triclinic RbH₃P₂O₆ (space group P1̄)
functional: ML-r2SCAN
average LO phonon energy: 57.9 meV

monoclinic SnH₅C₂PO₃ (space group Cc)
functional: ML-r2SCAN+rVV10 and r2SCAN
average LO phonon energy: 39.8 meV

rhombohedral H₂₂C₂₀N₃O₉ (space group R3̄c)
functional: ML-r2SCAN
average LO phonon energy: 51.4 meV

hexagonal Li₂Si₁₀H₁₀ (space group P6₄22)
functional: ML-r2SCAN
average LO phonon energy: 39.6 meV